Task: estimate the ML-r²SCAN with HSE06 band edges result for sulfur on the oxygen site in russellite Bi<sub>2</sub>WO<sub>6</sub> (in the growth that favours it most) (remark: further charges may be stable).
Answer: formation energy with Fermi level in mid gap 1.85 eV

Task: estimate the ML-r²SCAN+rVV10 with HSE06 band edges result for a sulfur vacancy in Sm<sub>3</sub>AlS<sub>6</sub> (space group Cmc2<sub>1</sub>) (in the growth that favours it most) (remark: further charges may be stable).
Answer: formation energy with Fermi level in mid gap 0.66 eV

Q: What does ML-r²SCAN with HSE06 band edges give for sulfur on the oxygen site in Na<sub>3</sub>AgO<sub>2</sub> (space group Ibam) (in the growth that favours it most) (remark: further charges may be stable)?
A: The formation energy with Fermi level in mid gap is 2.44 eV.

Q: What does ML-r²SCAN with HSE06 band edges give for fluorine on the sulfur site in CdS (space group F-43m) (in the growth that favours it most) (remark: further charges may be stable)?
A: The formation energy with Fermi level in mid gap is 0.42 eV.